Surrogate-model predictions

With estimated r²SCAN+rVV10, we obtain for GeTe(110) [Fm-3m] covered by ScTaO₄(110) [P2/c] a work of separation of 0.4 J/m^2.

Calculations on WC(11-20) [P-6m2] covered by Ni₃Ge(111) [Pm-3m] with estimated r²SCAN+rVV10 yield a work of separation of 4.2 J/m^2.

Calculations on SrN₂O₆(110) [Pa-3] covered by YMg(110) [Pm-3m] with estimated r²SCAN+rVV10 (remark: this method failed a lab check: work of separation) yield a work of separation of 3.3 J/m^2.

Calculations on TbZn(111) [Pm-3m] covered by Cr₃Si(110) [Pm-3n] with estimated r²SCAN+rVV10 yield a work of separation of 3.9 J/m^2.

With estimated r²SCAN+rVV10, we obtain for Ir(111) bonded to PbF₂(111) (fluorite type) (remark: this method failed a lab check: a work of adhesion's change between two substrates) a work of separation of 0.9 J/m^2.

Calculations on I4/mmm In(101) on Imma BaAg2(011) with estimated r²SCAN+rVV10 yield a work of separation of 1.2 J/m^2.

Calculations on BaNbO₃(110) [Pm-3m] covered by Ag(110) [Fm-3m] with estimated r²SCAN+rVV10 yield a work of separation of 1.2 J/m^2.

With estimated r²SCAN+rVV10, we obtain for LiCl(100) [Fm-3m] covered by Ti₂O(0001) [P-3m1] (remark: this method failed a lab check: work of separation) a work of separation of 0.8 J/m^2.